Estimates, from a fitted model

Columns: ML-estimated enthalpy of formation from the elements [eV/atom]; ML-estimated highest phonon frequency [cm⁻¹]
YBiHBrO3 = -2.1, 1607
Cs5Ga19 = -0.22, 219
Y3Si = -0.55, 239
SmY4InSi4O17 = -3.5, 1000
Mn2GaRh = -0.43, 225
Rh2O2(SeO4) = -0.9, 791
V2Cu3 = 0.07, 298
Sn2CrO5 = -2.0, 796
K4NaHoS4 = -1.6, 286
Sm2Pb2S7 = -1.3, 360
Co2Ti2Te7 = -0.53, 268
TiRu3O8 = -1.6, 775
Ba5ZnO6 = -2.7, 458
Co2S3 (P2_1/c) = -0.52, 405
LiGa2 = -0.25, 323
K4PdI3F9 = -2.0, 475